{"formula": "BaHf4O9", "sg": "Pmmn", "case": "interstitial H", "xc": "ML-r2SCAN with HSE06 band edges", "remark": "further charges may be stable", "charge-state transition level (+1/0) under the CBM [eV]": 1.4}
{"formula": "Ba3SrNi7B2O18", "sg": "Pm", "xc": "ML-r2SCAN+U shifted to the HSE06 gap", "RI at 589 nm": 2.5}
{"formula": "hexagonal Ag3Cu2Sr", "sg": "P6/mmm", "xc": "ML-r2SCAN", "lowest free-carrier plasma energy [eV]": 5.6}
{"formula": "monoclinic Ba2Np2S7", "sg": "P21/m", "xc": "ML-r2SCAN", "vibrational free energy at 298 K [meV per atom]": -27}